# Learned estimates of DFT results for materials that may not exist (not first-principles results)

Co4Sn3 in R-3m was studied in ML-r2SCAN, where its reflectivity (633 nm) equals 52.7 %.
Within ML-r2SCAN+rVV10, Sr9CaZnInN4 in P2_1/m is found to have a second-order elastic constant C11 of 62 GPa.
Within ML-r2SCAN, Sr3SiPt2 in P-42m is found to have a CIELAB lightness of 73.8.
Within ML-r2SCAN, Al8As7N in F-43m is found to have a vibrational Helmholtz energy A_vib at 100 K of 46.2 meV/atom.
VMnBe2 in Fm-3m was studied in ML-r2SCAN, where its shear wave velocity equals 4.42 km/s.
RbCaBr3 in I4/mcm was studied in ML-r2SCAN+rVV10 shifted to the HSE06 gap, where its Δn(589 nm) equals 0.0071.
NiAgSbTeS2 in P2_12_12_1 was studied in ML-r2SCAN, where its modulus of elasticity in tension equals 39.7 GPa.
Within ML-r2SCAN + spin-orbit coupling, Ti5Cu2H13S7O15 in P2_1 is found to have a conduction-band spin splitting Δ_c of 0.2 meV.
YPa2Ga9 in P4/mmm was studied in ML-r2SCAN, where its ħω_p,min equals 5.00 eV.
Sr4Ca2Nb3Fe3O18 in P4/mmm was studied in ML-r2SCAN+U+rVV10, where its ρ equals 5.22 g cm⁻³.
Zr4GeC2 in Cmcm was studied in ML-r2SCAN, where its characteristic Debye temperature Θ equals 511 K.
Hf2S(0001) on a SiO2(101) [I-42d] substrate was studied in ML-r2SCAN+rVV10 with HSE06 band edges (remark: this method failed a lab check), where its p-SBH equals 5.48 eV.
Within ML-r2SCAN+rVV10, BaCa2La3Te6 in Cm is found to have an interband contribution to ε_2 at 2 eV of 1.34.
Sc3Ir4Sn13 in Pm-3n was studied in ML-r2SCAN, where its second-order elastic constant C44 equals 37.2 GPa.
Within ML-r2SCAN, KNbSe2 in P63/mmc is found to have a predicted rate of change of the minimum vertical gap with the natural logarithm of volume of -1.69 eV.
Within ML-r2SCAN+rVV10 with HSE06 band edges, I4/mmm VNi3(001) on Fm-3m NaF(100) (remark: this method failed a lab check) is found to have a p-SBH of 6.97 eV.